Rough figures, taken from calculations and perturbed at random.

For In0.3125Al0.125Ga0.5625As0.25P0.75/GaAs0.9375P0.0625, pseudomorphic on GaAs(001), approximate HSE06 + spin-orbit coupling gives the electron barrier from the first layer into the second as -0.11 eV.
With the approximate HSE06 + spin-orbit coupling functional, the electron barrier from the first layer into the second for Si/Si0.46875Ge0.53125, pseudomorphic on Si0.90625Ge0.09375(001) works out to 0.1 eV.
With the approximate HSE06 + spin-orbit coupling functional, the electron barrier from the first layer into the second for In0.0625Al0.9375N/Al0.1875Ga0.8125N, pseudomorphic on AlN(0001) works out to -0.51 eV.
In the approximate HSE06 + spin-orbit coupling description of Al0.6875Ga0.3125As0.4375Sb0.5625/Al0.625Ga0.375As0.8125Sb0.1875, pseudomorphic on InP(001), the electron barrier from the first layer into the second is about -0.3 eV.
Turning to In0.875Al0.125As/GaSb, pseudomorphic on GaSb(110), the approximate HSE06 + spin-orbit coupling electron barrier from the first layer into the second amounts to 1.31 eV.
When Cd0.9375Mg0.0625Se/ZnTe, pseudomorphic on ZnTe(001) is treated with approximate HSE06 + spin-orbit coupling, the electron barrier from the first layer into the second is 1.4 eV.
For AlN/Al0.6875Ga0.3125N, pseudomorphic on AlN(0001), the approximate HSE06 + spin-orbit coupling electron barrier from the first layer into the second is about -0.47 eV.
In the approximate HSE06 + spin-orbit coupling description of AlAs0.75P0.25/GaAs0.1875P0.8125 on In0.125Ga0.875P(001), the electron barrier from the first layer into the second is 0.7 eV.
[approximate HSE06 + spin-orbit coupling] The electron barrier from the first layer into the second for In0.5625Ga0.4375P0.375Sb0.625/GaSb, pseudomorphic on GaSb(001) is 0.5 eV.
The approximate HSE06 + spin-orbit coupling value of the electron barrier from the first layer into the second for AlAs0.5625Sb0.4375/In0.75Ga0.25As, pseudomorphic on InP(001) is -1.0 eV.
Approximate dielectric-dependent hybrid + spin-orbit coupling | β-Al0.5Ga1.5O3/β-Al0.75In0.25GaO3, pseudomorphic on β-Al0.5Ga1.5O3(001) | electron barrier from the first layer into the second | 0.0 eV
Based on approximate HSE06 + spin-orbit coupling, the electron barrier from the first layer into the second for In0.875Ga0.125As0.3125P0.6875/In0.875Ga0.125P, pseudomorphic on InP(110) is estimated at 0.4 eV.
Going by approximate HSE06 + spin-orbit coupling, the electron barrier from the first layer into the second for Si/Si0.75Ge0.25, pseudomorphic on Si0.75Ge0.25(110) should be 0.33 eV.
